ML estimates for materials that may not exist (not simulated directly):

ML-HSE06 with spin-orbit coupling where it matters, averaged at 300 K run on ordered InBr0.5I0.5 in #26 finished: direction-averaged hole mass from HSE06 = 0.37 m0
ML-DFT-r2SCAN run on BaGdKO6W in #14 finished: mh* = 4.5 m0
ML-r2SCAN+rVV10 run on Ge2O4SrZn in #148 finished: mh* = 1.15 m0
ML-r2SCAN+rVV10 run on CsGdMgSe3 in Cmcm finished: mh* = 1.25 m0
ML-DFT-r2SCAN run on DyEr2Lu3O12 in #2 finished: mh* = 2.81 m0
ML-r2SCAN+rVV10 run on Cl6LaRb3 in #148 finished: mh* = 16.1 m0
ML-r2SCAN+U run on Li2NiO2 in #139 finished: mh* = 2.66 m0
ML-HSE06 with spin-orbit coupling where it matters, averaged at 300 K, over all directions run on ordered LiIn3.5Ga3.5P2Se6 in #115 finished: direction-averaged hole mass from HSE06 = 0.59 m0